These calculated values have been blurred a little, so none is exact

According to approximate HSE06, a single Ga vacancy in the first coordination shell of the Al_Ga substitutional defect in crystalline InGaZnO4, with Ga and Zn ordered in rows (remark: Al_Ga–v_Ga can rearrange into a lower defect) has a -2/-3 ionization level above the VBM of 1.62 eV.
At the approximate HSE06 level, the Al_Zr substitutional defect directly beside the Ta-on-Zr substitution in monoclinic ZrO2 [P21/c] shows a thermodynamic +1/0 level above the valence band of 0.59 eV.
At the approximate HSE06 level, a nearest-neighbor pair of substitutional carbon on the nitrogen sublattice and an arsenic atom occupying a nitrogen site in wurtzite GaN shows a ε(+2/+1) referenced to the valence band edge of 0.3 eV.
At the approximate HSE06 level, a B_N substitution paired with an O_N substitution in bulk hexagonal BN shows a transition level for +1/0 relative to the VBM of 2.11 eV.
At the approximate HSE06 level, iron substituting for gallium in β-Ga2O3 shows a transition level above valence band (+1/0) of 0.98 eV.
At the approximate HSE06 level, a complex of the Zr_In substitutional defect and substitutional C on the O site at nearest-neighbour separation in bixbyite In2O3 [Ia-3] (remark: C_O–Zr_In(+7) may not be converged; the host may rearrange around C_O–Zr_In(+5); C_O–Zr_In(+5) may not be converged) shows a location of ε(+7/+5) above the valence band edge of 0.72 eV.
According to approximate HSE06, a Ti_Hf substitution beside Si replacing a Hf atom in monoclinic HfO2 [P21/c] (remark: some electrons of Si_Hf–Ti_Hf(-3) may be the host's own; Si_Hf–Ti_Hf(-4) may not be converged) has a (-3/-4) level measured from the valence band maximum of 5.41 eV.
According to approximate HSE06, a nearest-neighbor pair of F at an O site and B on the Be site in wurtzite BeO [P63mc] (remark: B_Be–F_O can rearrange into a lower defect) has a -1/-2 level, VBM-referenced of 7.62 eV.
According to approximate HSE06, Mg in place of one Si atom beside substitutional C on the O sublattice in α-quartz SiO2 [P3221] has a 0/-1 level relative to the VBM of 5.35 eV.
According to approximate HSE06, an extra H atom between lattice sites and a vacant Mo site on neighbouring sites in bulk 2H-MoS2 has a ε(0/-1) referenced to the valence band edge of 0.25 eV.
According to approximate HSE06, a single C atom replacing Al next to a single La atom replacing Al in alpha-Al2O3 [R-3c] (remark: C_Al–La_Al(+3) may not be converged; the host may rearrange around C_Al–La_Al(+3)) has a +3/+2 charge-state transition energy above the VBM of 0.17 eV.
According to approximate HSE06, a complex of silicon at an aluminum site and a V_La vacancy in rhombohedral LaAlO3 [R-3c] (remark: at or just beyond a band edge in HSE06) has a -2/-4 level, VBM-referenced of 5.28 eV.
According to approximate HSE06, a nearest-neighbor pair of a Nb_W substitution and nitrogen on the selenium site in bulk 2H-WSe2 has a location of ε(-1/-2) above the valence band edge of 0.56 eV.
At the approximate HSE06 level, the B_C-F_i complex in 4H-SiC [P63mc] shows a transition level above valence band (0/-2) of 2.52 eV.
At the approximate HSE06 level, the nearest-neighbour pair of a vacancy left by a missing O atom and a single H interstitial in Si2N2O [Cmc21] (remark: the atom fills the vacancy) shows a +1/-1 level, VBM-referenced of 3.71 eV.
At the approximate HSE06 level, Sn on Ge's site next to a vacancy of Si in SiGe, ordered as zinc blende (the real alloy is random) shows a transition level for -1/-2 relative to the VBM of 0.87 eV.